Surrogate-model predictions for materials that may not exist (not simulated directly).

ML-r2SCAN+U shifted to the HSE06 gap run on Sr2Zn(SeO3)3 (P-1) finished: long-wavelength refractive index = 1.81
ML-r2SCAN+rVV10 shifted to the HSE06 gap run on LiBaCeTe3 (Cmcm) finished: long-wavelength refractive index = 2.41
ML-r2SCAN shifted to the HSE06 gap run on gugiaite (Ca2BeSi2O7) finished: long-wavelength refractive index = 1.66
ML-r2SCAN+U+rVV10 shifted to the HSE06 gap run on Mg2MnCl6 (C2/c) finished: long-wavelength refractive index = 1.70
ML-r2SCAN+rVV10 shifted to the HSE06 gap run on P16H32CuN14O6 (P-1) finished: long-wavelength refractive index = 1.71
ML-r2SCAN shifted to the HSE06 gap + spin-orbit coupling run on BiHgGeI (P3m1) finished: long-wavelength refractive index = 3.88
ML-r2SCAN shifted to the HSE06 gap run on ordered CsZn0.75Cd0.25F3 (R-3m) finished: long-wavelength refractive index = 1.543
ML-r2SCAN shifted to the HSE06 gap + spin-orbit coupling run on LiBiBr4 (P4/mmm) finished: long-wavelength refractive index = 2.27
ML-r2SCAN shifted to the HSE06 gap run on Sc3Cd2Ga17O32 (P-1) finished: long-wavelength refractive index = 1.89
ML-r2SCAN shifted to the HSE06 gap run on Li2GaIO6 (R3) finished: long-wavelength refractive index = 1.87
ML-r2SCAN shifted to the HSE06 gap run on Fr2AgInF6 (Fm-3m) finished: long-wavelength refractive index = 1.597
ML-r2SCAN shifted to the HSE06 gap run on Na5Al4Si4O16F (I-4) finished: long-wavelength refractive index = 1.482
ML-r2SCAN+rVV10 shifted to the HSE06 gap run on C7H9Cl2GaP (P-1) finished: long-wavelength refractive index = 1.76
ML-r2SCAN+rVV10 shifted to the HSE06 gap run on ordered Na0.25K0.75I (I-42m) finished: long-wavelength refractive index = 1.71
ML-r2SCAN shifted to the HSE06 gap run on BeZn5In6Se15 (P-1) finished: long-wavelength refractive index = 2.60
ML-r2SCAN shifted to the HSE06 gap run on Li2PdTiF8 (Cmmm) finished: long-wavelength refractive index = 1.590
ML-r2SCAN shifted to the HSE06 gap run on Ca2Gd3Sb3O14 (Cmmm) finished: long-wavelength refractive index = 1.93
ML-r2SCAN shifted to the HSE06 gap run on Li3Nb2Cu3TeSe6S (P4mm) finished: long-wavelength refractive index = 2.47
ML-r2SCAN+U shifted to the HSE06 gap run on Nb2SnMo3O16 (P-1) finished: long-wavelength refractive index = 2.15
ML-r2SCAN+U shifted to the HSE06 gap run on Fr2KCrCl6 (P21) finished: long-wavelength refractive index = 1.72
ML-r2SCAN shifted to the HSE06 gap run on SrGeTa2O8 (P-3) finished: long-wavelength refractive index = 1.84
ML-r2SCAN+rVV10 shifted to the HSE06 gap run on NaInTeS (I212121) finished: long-wavelength refractive index = 2.33
ML-r2SCAN shifted to the HSE06 gap run on La3HSnSe7 (P63) finished: long-wavelength refractive index = 2.73
ML-r2SCAN+U shifted to the HSE06 gap run on CaLaCoNbO6 (P63/mmc) finished: long-wavelength refractive index = 2.13
ML-r2SCAN+rVV10 shifted to the HSE06 gap run on Na3SmBr6 (R-3) finished: long-wavelength refractive index = 1.74
ML-r2SCAN+U shifted to the HSE06 gap run on KTl2Ni2F7 (C2) finished: long-wavelength refractive index = 1.76
ML-r2SCAN shifted to the HSE06 gap run on Ba2Na2B2PbO8 (P21/c) finished: long-wavelength refractive index = 1.83
ML-r2SCAN+rVV10 shifted to the HSE06 gap run on Rb4Na4CoSb2Se10 (I-42m) finished: long-wavelength refractive index = 2.18
ML-r2SCAN+rVV10 shifted to the HSE06 gap run on C5H6Sb6Se4 (P-1) finished: long-wavelength refractive index = 3.06
ML-r2SCAN+rVV10 shifted to the HSE06 gap run on BaGeS3 (C2/m) finished: long-wavelength refractive index = 2.28
ML-r2SCAN+rVV10 shifted to the HSE06 gap run on ordered RbPbAs0.5Sb0.5 (P3m1) finished: long-wavelength refractive index = 3.46
ML-r2SCAN+rVV10 shifted to the HSE06 gap run on SrSn2I6 (C2/m) finished: long-wavelength refractive index = 2.38